A fitted model's guesses for known or invented materials.

formula & space group & method & interband part of Im ε(ω) at a photon energy of 3 eV \\
\hline
tetragonal AuIr$_2$Mg$_4$ & I4/mmm, No. 139 & ML-r2SCAN meta-GGA & 10.5 \\